Learned estimates of DFT results:

Calculations on Ta on the Ag site in Ag3TaSe4 (No. 215) with ML-HSE06 (remark: further charges may be stable) yield an E(0/−1) - E_VBM of 2.2 eV.
With ML-r2SCAN+rVV10, we obtain for LaBiIn2Te4 (P2/m) (remark: without LO-TO splitting) a top zone-centre optical mode of 134 1/cm.
With an ML model of a dielectric-dependent hybrid + spin-orbit coupling, we obtain for La0.5Bi0.5ScO3/NaTaO3 on KTaO3(001) (remark: this method failed a lab check) a ΔEv (La0.5Bi0.5ScO3 relative to NaTaO3) of 0.9 eV.
With ML-r2SCAN+rVV10 with HSE06 band edges, we obtain for the tetragonal MoO2 (101)/Na2PtO2 (001) contact (remark: this method failed a lab check) a φBn of 1.1 eV.
Calculations on Na9AlZn3CN3 (No. 221) with ML-PBEsol yield a resistivity ρ at 300 K of 21 μΩ·cm.
With ML-r2SCAN+rVV10, we obtain for Sb2Te3 monolayer supported on WSi2 (110) an unrelaxed separation energy per unit area of 1.4 J/m2.
With ML-r2SCAN, we obtain for Ba in Ta at 650 K a free energy of grain boundary segregation of -1.7 eV.
Calculations on Ru2SnSi (No. 123) with ML-r2SCAN yield a free-carrier plasma frequency of 5.4 eV.
With ML-r2SCAN+rVV10 with HSE06 band edges, we obtain for monolayer WS2 on RhTe2 (remark: this method failed a lab check) a φBn of 1.1 eV.
Calculations on a-Si34.1Al4.7O33N28.2 with ML-r2SCAN+rVV10 (remark: a learned potential made the glass) yield a formation energy of -2.0 eV per atom.
With ML-r2SCAN+U, we obtain for CoSn2O5 (P-3) an effective mass (holes) of 8 m₀.
Calculations on Cu at an interstitial site in LiNaO (No. 139) with ML-r2SCAN with HSE06 band edges (remark: further charges may be stable) yield an E(+1/0) - E_VBM of 3.9 eV.
With ML-r2SCAN, we obtain for amorphous Al45Si43Ca12 oxynitride with 10% N (remark: a learned potential made the glass) a formation energy of -2.9 eV per atom.
Calculations on Sb2SiS6 (No. 15) with ML-r2SCAN yield an effective mass (holes) of 1.4 m₀.
With ML-r2SCAN, we obtain for Co2CuAl3 (No. 123) a bulk modulus B of 163 GPa.
With ML-r2SCAN and r2SCAN+rVV10, we obtain for YGa12Al3P16 (No. 217) a low-frequency dielectric constant of 11.